Output of a DFT surrogate for real and hypothetical materials (not first-principles results).

At the ML-DFT (r2SCAN) level, LaTe on ZnSe(001) shows an interface energy of -0.76 J/m².

According to ML-r²SCAN+rVV10, a neutral vacancy on the Ca sublattice in triclinic Zn$_{7}$Ca$_{8}$Ge$_{3}$Se$_{4}$S$_{14}$ (P$\bar{1}$, #2) (Ca-rich) has a formation energy of 5.37 eV.

At the ML-hybrid DFT (HSE06) level, rhombohedral MoAg$_{2}$H$_{6}$ (R$\bar{3}$, #148) shows a predicted band gap of 1.46 eV.

According to an ML model of a dielectric-dependent hybrid + SOC, KTaO3/Y0.5Bi0.5GaO3 on K0.5Na0.5Ta0.5Nb0.5O3(001) (remark: this method failed a lab check) has an electron barrier from the first layer into the second of 1.40 eV.

According to ML-PBE0, a substitutional Br impurity at the O site in cubic gadolinium oxide (remark: further charges may be stable) has a transition level above valence band (0/-1) of 5.35 eV.

At the ML-DFT (r2SCAN) level, the orthorhombic WZn$_{2}$Hf(110) surface (Immm, #71) shows a work function of 4.38 eV.

At the ML-r²SCAN+rVV10 level, orthorhombic AuNa$_{5}$F$_{8}$ (Immm, #71) shows a bulk modulus of 45.4 GPa.

According to ML-r²SCAN on a learned potential's paths, migration of the Si vacancy in monoclinic Hf$_{4}$GeSi$_{3}$ (P2$_{1}$/m, #11) (path: the easiest) has a migration barrier of 1.17 eV.

At the ML-r²SCAN+rVV10 level, tetragonal U$_{2}$Tl$_{3}$LiS$_{6}$ (P4/mmm, #123) shows a formation energy of -1.27 eV/atom.

At the ML-r²SCAN+rVV10 level, a-Y$_{23.5}$Hf$_{13.8}$O$_{62.8}$ (remark: a learned potential made the glass) shows a formation energy of -3.77 eV/atom.

At the ML-DFT (r2SCAN) level, tetragonal IrY$_{2}$O$_{5}$ (P$\bar{4}$m2, #115) shows a shear modulus of 62 GPa.

According to ML-r²SCAN+rVV10, a-NbGeS (atomic ratio Nb:Ge:S = 42:30:28) (remark: a learned potential made the glass) has a Young's modulus of 104 GPa.

At the ML-r²SCAN+U level, trigonal Cr$_{2}$InSrO$_{8}$ (P$\bar{3}$, #147) shows a bulk modulus of 32.7 GPa.

According to ML-DFT (r2SCAN), rhombohedral Sr$_{5}$MgAl$_{2}$B$_{6}$O$_{18}$ (R$\bar{3}$, #148) has a shear modulus of 65 GPa.

At the ML-DFT (r2SCAN) level, orthorhombic Rh$_{3}$TaSc$_{2}$ (Cmmm, #65) shows a formation energy of -0.81 eV/atom.

According to ML-r²SCAN+rVV10, monoclinic Al$_{2}$Ga$_{2}$SiHgSe$_{3}$ (C2, #5) has a bulk modulus of 47.9 GPa.

According to ML-r²SCAN on a learned potential's paths, Si interstitial migration in tetragonal magnesium silicon phosphide (P4$_{1}$2$_{1}$2, #92) (ion charge: 3, path: the easiest) has a migration barrier of 0.64 eV.

According to ML-DFT (r2SCAN), amorphous Co77Cu17Ba6 (remark: a learned potential made the glass) has a formation energy of 0.18 eV/atom.

According to ML-DFT (r2SCAN), the (110) surface of LaPbAs (Cmcm) has a work function of 3.77 eV.

According to ML-DFT (r2SCAN), orthorhombic Rb$_{2}$GeOSe$_{2}$ (Cmc2$_{1}$, #36) has a bulk modulus of 18.1 GPa.

According to ML-RPBE, the hexagonal Co$_{6}$YbGe$_{6}$(11$\bar{2}$0) surface (P6/mmm, #191) has an adsorption energy of CO by RPBE of -1.90 eV.

According to ML-HSE06 + SOC, Cd0.25Mg0.75S/Zn0.75Mg0.25Se0.6875Te0.3125 on Zn0.875Cd0.125Se(001) (remark: this method failed a lab check) has an electron barrier from the first layer into the second of 0.02 eV.

According to ML-DFT (r2SCAN), the (201) surface of Zn3WO5 (Pmc21) has a work function of 4.37 eV.

At the ML-DFT (r2SCAN) level, MnPd6Ni (Ibam) shows a plasma frequency of 4.61 eV.

According to ML-DFT (PBEsol), Mn3AlB5 (R32) has a resistivity at 300 K of 48 μΩ cm.

At the ML-DFT (r2SCAN) level, the tetragonal Ga$_{3}$Ir$_{4}$Mg(001) surface (P4/mmm, #123) shows a work function of 4.06 eV.

According to ML-DFT (r2SCAN), orthorhombic Ca$_{2}$SbCuS$_{4}$ (Cmcm, #63) has an electron effective mass of 0.46 m_e.

According to ML-HSE06 + SOC, Ge$_{0.96875}$Si$_{0.03125}$/Ge$_{0.28125}$Si$_{0.71875}$ on Si(110) (remark: this method failed a lab check) has a hole barrier from the first layer into the second of 0.75 eV.

According to ML-r²SCAN+rVV10, Ta(110)/W$_{2}$C(101) (remark: this method failed a lab check) has a work of separation of 5.05 J/m².

According to ML-r²SCAN+U, the trigonal WAlScO$_{6}$(0001) surface (P$\bar{3}$1c, #163) has an ionization potential of 8.55 eV.

At the ML-hybrid DFT (HSE06) level, tetragonal Zn$_{2}$Cs$_{2}$O$_{3}$ (P4$_{1}$2$_{1}$2, #92) shows a predicted band gap of 3.39 eV.

At the ML-DFT (r2SCAN) level, orthorhombic Zn$_{9}$Mg$_{2}$Y$_{3}$ (Immm, #71) shows a formation energy of -0.34 eV/atom.